Machine-learning estimates, not calculations

- YCo5(10-10) [P6/mmm]/MoSi2(101) [I4/mmm] junction: ML-predicted r2SCAN+rVV10 work of separation (WoS) 4.59 J/m^2
- P63/mmc Ru(10-10) on C2/m BiSe2(10-1): ML-predicted r2SCAN+rVV10 (remark: this method failed a lab check: work of separation) work of separation (WoS) 2.92 J/m^2
- BiTi8O7(010) [Cmmm]/Ti3AlC(111) [Pm-3m] junction: ML-predicted r2SCAN+rVV10 work of separation (WoS) 2.7 J/m^2
- Fe(100) [Im-3m]/SrRuO3(010) [Pnma] junction: ML-predicted r2SCAN+rVV10 work of separation (WoS) 4.37 J/m^2